Machine-learning estimates, not calculations

ML-predicted r2SCAN+rVV10 run on P4/nmm AgLaOS(001) on Pnma AlO2H(100) finished: work of separation W_sep = 0.6 J/m²
ML-predicted r2SCAN+rVV10 run on Nb3Se4(10-10) on top of ZrGeTe4(010) (remark: this method failed a lab check: work of separation) finished: work of separation W_sep = 0.7 J/m²